Approximate values from a learned model

Compound; Space group; Case; Theory; Direction-averaged phonon thermal conductivity of the isotopically pure crystal at 300 K from the Boltzmann transport equation with r2SCAN [W/(m K)]
YCr2H2ClO8; P-1, #2; temperature: 300; ML-r²SCAN+rVV10; 2.10
LiInSe2; I-42d; -; ML-r²SCAN+rVV10; 6.7